Machine-learning estimates for known or invented materials (not first-principles results).

1. hexagonal Ga2CaAs2 in P6_3/mmc: ML-DD-RSH-CAM with spin-orbit coupling estimated band-gap energy 0.57 eV
2. rhombohedral Pd2Cu3Sr4Cs2O10 in R-3m: ML-HSE06 hybrid DFT estimated band-gap energy 2.17 eV
3. monoclinic WIrSe5 in P2_1: ML-HSE06 hybrid DFT estimated band-gap energy 0.00 eV
4. C12H20S6 in I41/a: ML-HSE06 hybrid DFT estimated band-gap energy 4.66 eV
5. CsKLiSb in P-1: ML-HSE06 hybrid DFT estimated band-gap energy 1.38 eV
6. orthorhombic InScMnSe3 in Cmcm: ML-HSE06 with spin-orbit coupling estimated band-gap energy 1.48 eV
7. monoclinic Pt2BiInCaO8 in C2/m: ML-HSE06 hybrid DFT estimated band-gap energy 2.71 eV
8. tetragonal LuSm2SO5 in I4/mmm: ML-HSE06 hybrid DFT (remark: 4f levels left out) estimated band-gap energy 2.21 eV